Learned estimates of DFT results:

- Ce2Ag3Au2 (C2/m): ML-r²SCAN interband ε<sub>2</sub> at 5 eV 7.01
- YbRh<sub>4</sub>Ga<sub>3</sub> (P4/mmm): ML-r²SCAN interband ε<sub>2</sub> at 5 eV 7.29
- SrGeAu2 (R-3m): ML-r²SCAN interband ε<sub>2</sub> at 5 eV 5.32
- Y<sub>12</sub>Sn<sub>2</sub>SbSe<sub>3</sub>S<sub>7</sub> (C2/m): ML-r²SCAN interband ε<sub>2</sub> at 5 eV 6.07
- Ca<sub>10</sub>Te<sub>3</sub> (R-3m): ML-r2SCAN+rVV10 interband ε<sub>2</sub> at 5 eV 3.95
- Al3SbP8Ir3 (P4/mmm): ML-r²SCAN interband ε<sub>2</sub> at 5 eV 13.3
- MgIn<sub>4</sub>Sn (C2/c): ML-r²SCAN interband ε<sub>2</sub> at 5 eV 1.33
- BaCaLa<sub>2</sub> (P4/mmm): ML-r²SCAN interband ε<sub>2</sub> at 5 eV 2.45
- LaTi<sub>6</sub>Nb<sub>4</sub>Pd<sub>3</sub>S<sub>20</sub> (P4/nmm): ML-r²SCAN interband ε<sub>2</sub> at 5 eV 7.62
- Y<sub>2</sub>IrP (Amm2): ML-r2SCAN+rVV10 interband ε<sub>2</sub> at 5 eV 8.5
- Ti<sub>3</sub>Co<sub>5</sub> (R-3m): ML-r²SCAN interband ε<sub>2</sub> at 5 eV 9.0
- BaMgAl<sub>2</sub>Cd<sub>3</sub>Ga<sub>4</sub>Cu<sub>9</sub> (C2): ML-r²SCAN interband ε<sub>2</sub> at 5 eV 4.79
- YbAuAl (Pnma): ML-r²SCAN interband ε<sub>2</sub> at 5 eV 5.76
- CuV<sub>4</sub>Se<sub>8</sub> (P-3m1): ML-r²SCAN interband ε<sub>2</sub> at 5 eV 7.91
- Sc<sub>3</sub>Fe<sub>2</sub>Pd<sub>4</sub> (C2/m): ML-r²SCAN interband ε<sub>2</sub> at 5 eV 8.8
- Pd<sub>2</sub>CuSi<sub>4</sub> (R-3m): ML-r²SCAN interband ε<sub>2</sub> at 5 eV 7.88